Rough figures, taken from calculations and perturbed at random

* rhombohedral LaAlO3, one Mg atom in place of a host Al atom with N on the O sublattice as its nearest neighbour: approximate HSE06 energy gain upon Mg_Al(-1) + N_O(0) → Mg_Al–N_O(-1) -0.09 eV
* 4H-SiC (space group P63mc), S on C's site next to vanadium (V, which isn't a vacancy) on Si's site: approximate HSE06 hybrid DFT binding energy (positive if they attract) (S_C(+2) + vanadium_Si(0) → S_C–vanadium_Si(+2)) 1.04 eV
* HfZrO4 (space group Pc), complex of substitutional Mg on the Hf sublattice and Sr at a Hf site, an ordered alloy: approximate HSE06 (remark: the host may rearrange around Mg_Hf(0)) neutral complex dissociation energy 1.05 eV
* monoclinic Ga2O3, Ti substituting for Ga adjacent to Sn on the Ga sublattice: approximate HSE06 neutral-state association energy 0 eV